Surrogate-model predictions

Formula & Method & Work of separation [J/m²] \\
\hline
Nb$_{3}$Si$_{2}$(100)/TmTl(100) junction & estimated r²SCAN+rVV10 & 3.1 \\